1. glassy Co87Lu13: ML-r2SCAN meta-GGA (remark: a learned potential made the glass) material density 9.70 g cm⁻³
2. Hg7Dy (space group P312): ML-r²SCAN+rVV10 bulk modulus B_0 52 GPa
3. Pb2Tb3Se (105) surface (space group Immm): ML-r2SCAN meta-GGA E_vac − E_F 3.78 eV
4. Cr3B4 (001) surface (space group Immm): ML-r2SCAN meta-GGA E_vac − E_F 4.15 eV